Estimates, from a fitted model

compound | ML-estimated mean atomic volume [Å³/atom]
Y3BaCu = 34
RbH6C5Cl3O3 = 13.8
Sr2CoAg2(SO)2 = 17.1
Ir2B (Pnnm) = 11.8
Co2O3 = 9.0
SrBZnO3F = 12.9
AgHgSeCl = 26
CsGe2F5 = 19.4
Tl2AuH4 = 15.8
SrZnGe2O6 = 12.8
K2PdSe2 = 27
Mn0.04Hg0.96H4C4N2Cl2O = 13.6
K2NiC4S4N4 = 19.8
SnH10I6S2N4Cl6 = 21
EuSbO2Br = 20
TlNbS2O8 = 15.0
Na3CaY5O10 = 14.0
ScSb3(BO3)4 = 12.8
Al2CdCu = 16.6
CaLi(ReO4)3 = 15.1
KAg6C2S2ClF4 = 17.8
SbMnO3 = 12.3
BaMg4Zn3As3F7 = 15.9
Ba5Co5BrO13 = 14.7